SrMg3(CO3)4 [R32, No. 155], temperature: 300 | ML-DFT-r2SCAN | Tr(κL)/3 of the isotopically pure material at room temperature (BTE, r2SCAN functional): 2.76 W/(m K)